Estimated by a model fitted to DFT

| Formula | System | Theory | Complex binding energy, v_Hf(-1) + Be_i(+2) → v_Hf–Be_i(+1) [eV] |
|---|---|---|---|
| baddeleyite-type HfO2 | interstitial Be atom immediately neighbouring the Hf vacancy | ML-estimated HSE06 | 2.73 |